Learned estimates of DFT results for known or invented materials.

When Sn<sub>3</sub>GeTe<sub>4</sub> (No. 6) is calculated with ML-r²SCAN and PBEsol+U, the static dielectric constant is 55.0.

When a TiAl(101) coating on CeO<sub>2</sub>(111) is calculated with ML-r²SCAN+rVV10 with HSE06 band edges, the electron barrier is 0.63 eV.

When Sc<sub>5</sub>Si<sub>2</sub>Po<sub>2</sub>Ge<sub>3</sub> (No. 142) is calculated with ML-DFT (r2SCAN), the estimated band gap is 0.00 eV.

We ran ML-r²SCAN+rVV10 on a R-3m KDyS<sub>2</sub>(10-11)/Fd-3m Ge(100) junction (remark: this method failed a lab check) and found that its work of separation is 0.80 J/m².

When Na<sub>2</sub>PO<sub>3</sub>F (No. 19) is calculated with ML-hybrid DFT (HSE06), the estimated band gap is 6.73 eV.

When amorphous Lu70Si30 oxide is calculated with ML-r²SCAN+rVV10 (remark: a learned potential made the glass), the Young's modulus is 106 GPa.

When Fddd TiSi2(001) on I4/mmm Ba2ZrO4(001) is calculated with ML-r²SCAN+rVV10 with HSE06 band edges (remark: this method failed a lab check), the electron barrier is 0.52 eV.

We ran ML-DFT (r2SCAN) on an O vacancy defect (Vac<sub>O</sub>) in TiGeO<sub>4</sub> (No. 141) (remark: further charges may be stable) and found that its transition level above valence band (0/-1) is 3.73 eV.

We ran ML-DFT (r2SCAN) on CuZr<sub>10</sub>GeAs<sub>11</sub>P<sub>2</sub> (No. 162) and found that its estimated band gap is 0.00 eV.

When La<sub>6</sub>InB<sub>30</sub>Ru<sub>3</sub> (No. 160) is calculated with ML-DFT (r2SCAN), the estimated band gap is 0.00 eV.

We ran ML-r²SCAN+rVV10 with HSE06 band edges on a V(110) coating on KBr(110) and found that its electron barrier is 1.06 eV.

When InAs<sub>0.9375</sub>P<sub>0.0625</sub>/In<sub>0.75</sub>Al<sub>0.25</sub>As<sub>0.1875</sub>P<sub>0.8125</sub> grown on InP(110) is calculated with ML-HSE06+SOC (remark: this method failed a lab check), the hole barrier from the first layer into the second is 0.60 eV.

We ran ML-DFT (r2SCAN) on K2ZnP4O12 (Cc, no. 9) and found that its shear modulus is 25.6 GPa.

When bilayer Mg(OH)2(H2O) is calculated with ML-r²SCAN+rVV10 (remark: this method failed a lab check), the work of separation is 0.611 J/m².

When the (001) surface of Zn2RuCl6 (C2/m) is calculated with ML-r²SCAN+rVV10, the ionization energy is 5.68 eV.

We ran ML-r²SCAN+rVV10 on non-crystalline Si<sub>0.91</sub>B<sub>0.09</sub>O<sub>1.812</sub>N<sub>0.095</sub> (remark: a learned potential made the glass) and found that its Young's modulus is 69 GPa.

When a P self-interstitial (P<sub>i</sub>) in scheelite-type LuPO<sub>4</sub> is calculated with ML-hybrid DFT (HSE06) (remark: further charges may be stable), the transition level above valence band (0/-1) is 4.90 eV.

We ran ML-r²SCAN+U on a neutral O vacancy defect (Vac<sub>O</sub>) in TiMg<sub>3</sub>O<sub>4</sub> (No. 164) (O-rich) and found that its formation energy is 6.58 eV.

We ran ML-r²SCAN+rVV10 with HSE06 band edges on Pm-3m K3OI(110) on Cmcm InPO4(011) and found that its valence offset (film less substrate) is 3.37 eV.

We ran ML-DFT (r2SCAN) on K<sub>3</sub>Cr<sub>4</sub>O<sub>16</sub>P (No. 9) and found that its estimated band gap is 2.82 eV.

When a C2/m CuAl(10-1)/P4<sub>2</sub>/mnm GeO<sub>2</sub>(100) junction, fit 2 is calculated with ML-r²SCAN+rVV10 (remark: this method failed a lab check), the work of separation is 1.81 J/m².

We ran ML-r²SCAN+rVV10 on VAgP<sub>2</sub>S<sub>6</sub> in bilayer form (remark: this method failed a lab check) and found that its work of separation is 0.249 J/m².

When BaCu<sub>2</sub>GeSeS<sub>3</sub> (No. 7) (carriers: holes) is calculated with ML-HSE06 with spin-orbit coupling where it matters, averaged at 300 K, over all directions, the mean hole mass in HSE06 is 1.07 mₑ.

When non-crystalline As<sub>14</sub>Sb<sub>40</sub>Ge<sub>9</sub>S<sub>37</sub> is calculated with ML-r²SCAN+D3 (remark: a learned potential made the glass), the formation energy is -0.07 eV/atom.

We ran ML-DFT (r2SCAN) on the (0001) face of RhZn<sub>3</sub>Ti<sub>5</sub> (No. 193) and found that its surface energy is 1.91 J/m².

When non-crystalline Si<sub>0.96</sub>Y<sub>0.04</sub>O<sub>1.053</sub>N<sub>0.618</sub> is calculated with ML-DFT (r2SCAN) (remark: a learned potential made the glass), the formation energy is -2.14 eV/atom.

We ran ML-DFT (r2SCAN) on the InP(110)/ScPd<sub>2</sub>Ga interface and found that its interface energy is 0.25 J/m².

We ran ML-r²SCAN with HSE06 band edges on S vacancy in Mg2TeS (P3m1) (in the growth that favours it most) (remark: further charges may be stable) and found that its formation energy with Fermi level in mid gap is 1.37 eV.

When P on Te's site in Bi2Te3 (R-3m) (in the growth that favours it most) is calculated with ML-r²SCAN+rVV10 with HSE06 band edges (remark: further charges may be stable), the formation energy with Fermi level in mid gap is 0.63 eV.

When Hf<sub>3</sub>KN<sub>4</sub> (No. 160) is calculated with ML-DFT (r2SCAN), the shear modulus is 100 GPa.

We ran ML-DFT (r2SCAN) on Pd2CrAl (Fm-3m) and found that its formation energy is -0.56 eV per atom.

When non-crystalline 47.1B<sub>2</sub>O<sub>3</sub>–52.9BaO (mol%) is calculated with ML-DFT (r2SCAN) (remark: a learned potential made the glass), the static dielectric constant is 9.0.